{"formula": "TiAg", "sg": "Pmma", "case": "(100) surface", "xc": "an ML model of the study of adsorption in HSE06+D4 (starting from r2SCAN's structures)", "S adsorption energy (HSE06+D4) [eV]": -3.32}
{"formula": "TiGe", "sg": "P213", "case": "(201) surface", "xc": "ML-r2SCAN", "surface energy σ [J m-2]": 1.22}